formula, method, unrelaxed interfacial cleavage energy [J/m²]
RhTe2/single-layer SnSe2 junction, ML-r2SCAN+rVV10, 0.33